Surrogate-model predictions

TaMoN(001) (P4/nmm) on a TiSe(10-10) (P6₃/mmc) substrate by ML-r2SCAN+rVV10 -> interface separation energy 0.96 J/m^2
YCu₅(0001) (P6/mmm) on an Y₂C(0001) (R-3m) substrate by ML-r2SCAN+rVV10 -> interface separation energy 2.86 J/m^2